Estimated by a model fitted to DFT

monoclinic Ni₅Ge₃ (100)/NaCl-type ThP (100) stack; ML-estimated r2SCAN+rVV10; work of separation: 2.6 J m⁻²
cubic Co₂MnSi (211)/hexagonal TaS₂ (0001) stack; ML-estimated r2SCAN+rVV10; work of separation: 1.6 J m⁻²
Pm-3m HoTl(100) on Fm-3m Pt(100); ML-estimated r2SCAN+rVV10; work of separation: 5.3 J m⁻²
hexagonal MoC (101̄0)/tetragonal TiGa₃ (112) stack; ML-estimated r2SCAN+rVV10; work of separation: 3.3 J m⁻²
hexagonal SrPd₅ (101̄0)/corundum-type Mg₄Nb₂O₉ (0001) stack; ML-estimated r2SCAN+rVV10 (remark: this method failed a lab check: work of separation); work of separation: 1.1 J m⁻²
I4/m Hf5Te4(110) on Pnma GdGaO3(001); ML-estimated r2SCAN+rVV10 (remark: this method failed a lab check: work of separation); work of separation: 1.3 J m⁻²
Im-3m W(111) on Pm-3m VTc(111); ML-estimated r2SCAN+rVV10; work of separation: 8.3 J m⁻²
α-Tl (101̄1)/hexagonal NbN (101̄0) stack; ML-estimated r2SCAN+rVV10; work of separation: 1 J m⁻²
hexagonal HfB₂ (101̄1)/cubic NbC (100) stack; ML-estimated r2SCAN+rVV10; work of separation: 2.9 J m⁻²
orthorhombic Ru₅Si₃ (110)/cubic BP (110) stack; ML-estimated r2SCAN+rVV10 (remark: this method failed a lab check: work of separation); work of separation: 3 J m⁻²
tetragonal MoSi₂ (110)/hcp Er (0001) stack; ML-estimated r2SCAN+rVV10; work of separation: 3.6 J m⁻²
orthorhombic Cu₂GeTe₃ (121)/corundum-type Cr₂O₃ (011̄2) stack; ML-estimated r2SCAN+rVV10 (remark: this method failed a lab check: work of separation); work of separation: 0.9 J m⁻²
Fm-3m Pt(100) on Pmc21 AlInN2(010) [wurtzite (10-10)]; ML-estimated r2SCAN+rVV10 (remark: this method failed a lab check: work of separation); work of separation: 3.2 J m⁻²
hexagonal LaGa₂ (0001)/CsCl-type TiTc (111) stack; ML-estimated r2SCAN+rVV10; work of separation: 4.4 J m⁻²
interface between Ce (001) and B-terminated NbB₂ (0001); ML-estimated r2SCAN+rVV10 (remark: this method has passed no lab check, and failed one on pairs that react); work of separation: 4.5 J m⁻²
interface between Ir (111) and Ti-terminated Ti₃AlC₂ (0001); ML-estimated r2SCAN+rVV10 (remark: this method has passed no lab check, and failed one on pairs that react); work of separation: 6 J m⁻²
P21/m PbTi3O7(001) on P63mc ZnO(0001)A; ML-estimated r2SCAN+rVV10; work of separation: 1.2 J m⁻²
oP₁₀-CrB₄ (101)/tetragonal Mn₃Ga (001) stack; ML-estimated r2SCAN+rVV10; work of separation: 4.1 J m⁻²
orthorhombic CaAg (001)/α-Al (100) stack; ML-estimated r2SCAN+rVV10; work of separation: 1.9 J m⁻²
cubic Laves phase HfMo₂ (111)/rhombohedral NiCl₂ (0001) stack; ML-estimated r2SCAN+rVV10 (remark: this method failed a lab check: work of separation); work of separation: 0.6 J m⁻²
hexagonal close-packed Os (0001)/rhombohedral BaSnF₆ (112̄0) stack; ML-estimated r2SCAN+rVV10 (remark: this method failed a lab check: work of separation); work of separation: 0.6 J m⁻²
rhombohedral Bi₄Se₃ (0001)/cubic BP (111)B stack; ML-estimated r2SCAN+rVV10 (remark: this method failed a lab check: work of separation); work of separation: 0.6 J m⁻²
CaCu5-type ThIr₅ (101̄0)/CsCl-type TiRe (100) stack; ML-estimated r2SCAN+rVV10; work of separation: 5.7 J m⁻²
delafossite PtCoO₂ (0001)/cubic ScPt₃ (111) stack; ML-estimated r2SCAN+rVV10; work of separation: 5.4 J m⁻²
Im-3m W(110) on Cmcm CsCuO(100); ML-estimated r2SCAN+rVV10 (remark: this method failed a lab check: work of separation); work of separation: 1.3 J m⁻²
hexagonal Zn (0001)/B3 BeTe (110) stack; ML-estimated r2SCAN+rVV10 (remark: this method failed a lab check: work of separation); work of separation: 0.3 J m⁻²
cubic TiN (100)/orthorhombic Pt₂Ge₃ (100) stack; ML-estimated r2SCAN+rVV10; work of separation: 1.7 J m⁻²
interface between CuAu (101) and Sn-terminated Zr₂SnC (0001); ML-estimated r2SCAN+rVV10 (remark: this method has passed no lab check, and failed one on pairs that react); work of separation: 2.2 J m⁻²
cubic CaS (100)/cubic Cu₃TaS₄ (100) stack; ML-estimated r2SCAN+rVV10; work of separation: 0.9 J m⁻²
hexagonal NbSi₂ (101̄1)/rhombohedral LiPb (101̄1) stack; ML-estimated r2SCAN+rVV10; work of separation: 1.6 J m⁻²
Fm-3m Mg2Si(111) on Fddd Sc2Se3(001); ML-estimated r2SCAN+rVV10; work of separation: 0.6 J m⁻²
face-centered cubic Ni (100)/orthorhombic BaZnOS (001) stack; ML-estimated r2SCAN+rVV10 (remark: this method failed a lab check: work of separation); work of separation: 1.5 J m⁻²